Predictions of a model fitted to DFT:

## β-Al0.75In0.25GaO3/β-Al1.25In0.25Ga0.5O3 on a (010) β-Al0.75Ga1.25O3 substrate
an ML model of a dielectric-dependent hybrid with spin–orbit coupling results
remark: this method failed a lab check
electron barrier from the first layer into the second: 0.24 eV